Os(0001) on a corundum-structured Ga2O3(11−20) substrate was studied in ML-r2SCAN+rVV10 (remark: this method failed a lab check), where its interfacial work of separation equals 2.01 J/m2.
a-Te37Ge25Se24Sb14 was studied in ML-r2SCAN+rVV10 (remark: a learned potential made the glass), where its gravimetric density equals 5.23 g/cm³.